{"formula": "crystalline TcHfN2/amorphous ZrO2", "xc": "ML-DFT (r2SCAN)", "remark": "a learned potential made the glass; this method failed a lab check", "effective work function (EWF) [eV]": 3.7}
{"formula": "Ag3Al on amorphous ZrO2", "xc": "ML-DFT (r2SCAN)", "remark": "a learned potential made the glass; this method failed a lab check", "effective work function (EWF) [eV]": 3.9}
{"formula": "largely disordered PdTi/amorphous Al2O3", "xc": "ML-DFT (r2SCAN)", "remark": "a learned potential made the glass; this method failed a lab check", "effective work function (EWF) [eV]": 3.9}
{"formula": "Sn3Sc/amorphous HfSiO4", "xc": "ML-DFT (r2SCAN)", "remark": "a learned potential made the glass; this method failed a lab check", "effective work function (EWF) [eV]": 4.0}
{"formula": "crystalline Al3Ta/amorphous Al2O3", "xc": "ML-DFT (r2SCAN)", "remark": "a learned potential made the glass; this method failed a lab check", "effective work function (EWF) [eV]": 3.7}
{"formula": "W3Sn/amorphous Al2O3", "xc": "ML-DFT (r2SCAN)", "remark": "a learned potential made the glass; this method failed a lab check", "effective work function (EWF) [eV]": 4.4}
{"formula": "Bi3Tl/amorphous Al2O3", "xc": "ML-DFT (r2SCAN)", "remark": "a learned potential made the glass; this method failed a lab check", "effective work function (EWF) [eV]": 4.1}
{"formula": "W3Ni/amorphous Al2O3, with 2 interfacial O atoms per nm²", "xc": "ML-DFT (r2SCAN)", "remark": "a learned potential made the glass; this method failed a lab check", "effective work function (EWF) [eV]": 4.3}
{"formula": "largely disordered AlSr on amorphous HfSiO4 with 7 O/nm² between them", "xc": "ML-DFT (r2SCAN)", "remark": "a learned potential made the glass; this method failed a lab check", "effective work function (EWF) [eV]": 3.6}
{"formula": "Zr3Sc on amorphous ZrO2 with 2 O/nm² between them", "xc": "ML-DFT (r2SCAN)", "remark": "a learned potential made the glass; this method failed a lab check", "effective work function (EWF) [eV]": 3.6}
{"formula": "crystalline Ti3AlN4/amorphous Al2O3", "xc": "ML-DFT (r2SCAN)", "remark": "a learned potential made the glass; this method failed a lab check", "effective work function (EWF) [eV]": 3.3}
{"formula": "Lu3Pt/amorphous HfO2, with 2 interfacial O atoms per nm²", "xc": "ML-DFT (r2SCAN)", "remark": "a learned potential made the glass; this method failed a lab check", "effective work function (EWF) [eV]": 3.3}